* bilayer TaO2: ML-r2SCAN+rVV10 (remark: this method failed a lab check) work of adhesion 0.426 J m⁻²
* Zn<sub>2</sub>TeO<sub>3</sub>F<sub>2</sub> (#150): ML-DFT-r2SCAN electron band mass 1.69 m_0
* Pd<sub>3</sub>S<sub>4</sub> (#227): ML-DFT-r2SCAN heat of formation -0.35 eV per atom
* InAlAs (In fraction 0.8125)/AlGaAs (Al fraction 0.4375) interface, strained to GaSb (001): ML-HSE06 + SOC (remark: this method failed a lab check) valence band lineup (first layer measured from the second layer) -0.16 eV
* ThK<sub>4</sub>O<sub>4</sub> (#114): ML-r2SCAN+rVV10 electron band mass 0.58 m_0
* RhCu<sub>16</sub>Ge<sub>7</sub>Te<sub>8</sub>S<sub>16</sub> (#1): ML-r2SCAN+rVV10 bulk modulus B 71 GPa
* CoGe<sub>7</sub> (#65): ML-DFT-r2SCAN mean linear CTE at room temperature 10.1 10⁻⁶/K
* ZrSm<sub>2</sub>S<sub>5</sub> (#62): ML-DFT-HSE06 electronic contribution to the dielectric constant 7.63